All results below come from a machine-learned surrogate that estimates what the named method would give; none is a calculation or measurement. Some random noise has been added.

This section concerns Sn at a site normally held by Si at the plane of contact between Sr and Si(001) (remark: an idealized interface), whose minimum segregation energy (interface minus semiconductor interior, at the most favourable site) in estimated r2SCAN is -0.9 eV.
What does estimated HSE06 give for the E_b (energy cost of separating the pair) for neutral defects of Te on S's site next to interstitial Sc in zinc-blende ZnS (F-43m)? 0.7 eV.
If estimated r2SCAN is used for Ta2C(01-11) (anti-CdI2 structure) coated with Cr(110), with 5.7e14 atoms/cm² of N at the boundary (remark: not checked against measurements), the resulting film-substrate work of separation (including relaxation, with the impurity remaining on the surface where it is more stable) is about 3.69 J/m2.
In estimated HSE06, the binding energy (> 0 is attractive) for neutral defects associated with Fe on Si's site next to In on Si's site in zinc-blende SiGe (F-43m, an ordered alloy) is 0.1 eV.
The estimated HSE06 value of the pairing energy (neutral defects, > 0 is attractive) for substitutional Cu on the In site complexed with substitutional Si on the P site in zincblende indium phosphide (F-43m, #216) is about 0.28 eV.
Applied to an interstitial Ti atom bound to a vacancy with four B on neighbouring lattice sites in germanium, estimated HSE06 gives the interstitial detachment energy (cost of moving the added interstitial far from the cluster, all species neutral) as about 4.2 eV.
Our estimated HSE06 estimate of the capture energy (drop in energy on adding one neutral interstitial to the neutral cluster) for the complex formed when one C atom in an interstitial position joins a vacant site bordered by two Be in substitutional positions in diamond cubic Si is 4.6 eV.
The value we adopt for the estimated r2SCAN relaxed adhesion energy (work per area to split the interface, minimized over which surface keeps the impurity) of Sn(100) on Ta-terminated Ta2N(0001) (ε-Fe2N structure) with 1.08 ML of S trapped beneath the film (remark: not checked against measurements) is 0.35 J/m2.
With exchange and correlation described by estimated r2SCAN, the segregation energy (dopant energy at the best interface site minus that inside the semiconductor) for the S interstitial at an interface site in the Os/Ge(110) stack (remark: an idealized interface) is -1.9 eV.
